Surrogate-model predictions

At the surrogate r2SCAN level, mobile interstitial Au carrying total charge +1 in ZrO2 (tetragonal) shows a migration barrier of 1.08 eV.

At the ML-estimated HSE06 level, a Co_i interstitial paired with a K interstitial in C-type Y2O3 shows a fixed-charge binding energy for Co_i(-1) + K_i(0) → Co_i–K_i(-1) of 0.31 eV.

According to estimated HSE06, interstitial F immediately neighbouring Zr at a site normally held by Si in SiGe, ordered as zinc blende (the real alloy is random) has a fixed-charge binding energy for Zr_Si(0) + F_i(+1) → Zr_Si–F_i(+1) of 0.48 eV.

According to surrogate HSE06, interstitial N beside interstitial Cu in monoclinic HfO2 (remark: shallow levels aren't counted) has a ε(+5/+4) referenced to the valence band edge of 0.53 eV.

At the ML-predicted HSE06 level, a nearest-neighbor pair of rhenium substituting for boron and rhenium substituting for boron in zinc-blende BAs shows an equilibrium binding energy at mid-gap of 0.46 eV.

According to ML-estimated r2SCAN, W_Ga with a neighbouring V_Ga [-2] in GaN (P63mc) (wurtzite) has a diffusion barrier of 2.74 eV.

At the surrogate HSE06 level, beryllium in place of one silicon atom paired with a nitrogen atom occupying a silicon site in 3C-SiC shows an energy released by the reaction Be_Si(0) + N_Si(+1) → Be_Si–N_Si(+1) of 0.48 eV.

At the ML-HSE06 level, an extra Li atom between lattice sites adjacent to the Zn-on-Ge substitution in rutile GeO2 (P42/mnm) (remark: shallow levels aren't counted) shows a transition level above valence band (0/-1) of 0.81 eV.

At the ML-HSE06 level, substitutional La on the Al sublattice next to Ta on the Al site in wurtzite AlN shows a binding energy (positive if they attract) (La_Al(0) + Ta_Al(+2) → La_Al–Ta_Al(+2)) of 0.26 eV.

According to ML-predicted HSE06, an extra, interstitial Li atom paired with interstitial Li in zinc-blende BN (remark: shallow levels aren't counted) has a ε(+2/0) − E_V of 4.17 eV.

At the ML-estimated r2SCAN level, the +1 state of Ti_Si with a neighbouring V_Si in Si (Fd-3m) (diamond-cubic) shows a long-range migration barrier of 1.91 eV.

At the ML-predicted HSE06 level, substitutional scandium on the lanthanum sublattice paired with an extra, interstitial cobalt atom in A-type La2O3 (remark: shallow levels aren't counted) shows a ε(+3/+2) above the valence band maximum of 1.57 eV.